README: all listed values are machine-learned estimates of what the stated method would give and should not be cited as calculations or measurements. Some random noise has been added.

Based on ML-estimated HSE06, the total complex binding energy (summed formation energies of the neutral constituents minus that of the neutral cluster) for a vacancy whose nearest neighbours include two P and two S in germanium is estimated at 7.2 eV.
In this work, the neutral binding energy (referenced to the two isolated neutral defects, positive if pairing is favoured) for the Y-on-Ge substitution in the first coordination shell of Bi occupying one Si site in SiGe, ordered as zinc blende (the real alloy is random) at the ML-estimated HSE06 level is 2.6 eV.
With ML-estimated HSE06, the binding energy (neutral pair relative to its separate neutral parts, positive if bound) for the first-neighbour pair formed by interstitial Cu and the La_Ge substitutional defect in SiGe (F-43m) is 2.1 eV.
In ML-estimated HSE06, the binding energy (neutral pair relative to its separate neutral parts, positive if bound) associated with a pair of adjacent defects in SiGe (F-43m) comprising an extra B atom between lattice sites and a single H interstitial is about 2.3 eV.
The ML-estimated HSE06 number for the defect-defect binding energy of the nearest-neighbour configuration of interstitial Ni and Mo at a site normally held by Ge in Ge (Fd-3m) (remark: all defects neutral) is 1.3 eV.
For a monovacancy with one Zn and two P substituted in its first shell in Ge (remark: all defects neutral), the ML-estimated HSE06 cumulative binding energy is about 3.92 eV.
What does ML-estimated HSE06 give for the binding energy (energy released when two neutral defects form a neutral pair) of Ga at a site normally held by Ge next to an interstitial B atom in germanium? 1.38 eV.
Going by ML-estimated HSE06, the pair stabilization energy (energy saved by combining two neutral defects into a neutral complex) for the nearest-neighbour pair of a vacancy and an interstitial Zn atom in Ge should be 3.84 eV.
ML-estimated HSE06 binding energy (cost of moving the two defects far apart, all species neutral) for La on the Si sublattice directly beside the Cr interstitial in SiGe, ordered as zinc blende (the real alloy is random): about 2.0 eV.
Using ML-estimated HSE06, we find that the trapping energy (energy released when the neutral cluster binds one more neutral interstitial) for one B atom in an interstitial position attached to a vacancy whose nearest neighbours include four N in Ge (Fd-3m) is 3.8 eV.
Modelling the Cl_i defect added to a monovacancy with three Se substituted in its first shell in germanium (remark: all defects neutral) with ML-estimated HSE06, one finds that the binding energy of the added interstitial is 3.2 eV.
The short answer is that the ML-estimated HSE06 neutral-pair binding energy for a complex of C on the Ge sublattice and Cu substituting for Si at nearest-neighbour separation in SiGe is about 0.7 eV.
For a pair of adjacent defects in SiGe comprising one O atom in an interstitial position and Fe at a site normally held by Si, the neutral-pair binding energy at the ML-estimated HSE06 level of theory is 0.5 eV.
The table lists the ML-estimated HSE06 defect-defect binding energy for Fe on the Si sublattice paired with substitutional Co on the Ge site at nearest-neighbour distance in SiGe (remark: all defects neutral) as 0.8 eV.
The ML-estimated HSE06 result for the binding energy (separated minus paired, all defects neutral) of a single Zn interstitial and the W-on-Ge substitution side by side in germanium is 1.70 eV.
For a vacancy with three P and one In on neighbouring lattice sites in Ge, ML-estimated HSE06 gives the total complex binding energy (summed formation energies of the neutral constituents minus that of the neutral cluster) as 4.8 eV.
